Output of a DFT surrogate for real and hypothetical materials (not first-principles results).

We ran ML-r2SCAN+U+rVV10 on Mn4Mo5O19 [P-1, triclinic] and found that its shear modulus is 27.3 GPa. When Y on Sr's site in SrMgP3O2N5 [P21/c] is calculated with ML-DFT-HSE06 (remark: further charges may be stable), the E(+/0) - E_VBM is 4.51 eV. When the (010) surface plane of tantalum trioxide [Pbcn, orthorhombic] is calculated with ML-DFT-PBEsol, the ionization potential is 7.54 eV. When the (10-17) surface of SrMnO2 [R-3m] is calculated with ML-DFT-r2SCAN, the ionization potential is 2.60 eV. We ran ML-DFT-r2SCAN on Al2InGa3Co3 [P1, triclinic] and found that its bulk elastic modulus is 116 GPa. We ran ML-r2SCAN+rVV10 on amorphous Si42Ni21Mg21B16 oxide (remark: a learned potential made the glass) and found that its E-modulus is 75 GPa. We ran ML-DFT-r2SCAN on a Ru3Pb/amorphous Al2O3 gate stack (remark: a learned potential made the glass) and found that its unrelaxed W_sep is 0.32 J/m². We ran ML-r2SCAN+rVV10 with HSE06 band edges on TeO3(0001) contacted by Nb3Au(100) (remark: this method failed a lab check) and found that its ΦBn is -0.36 eV.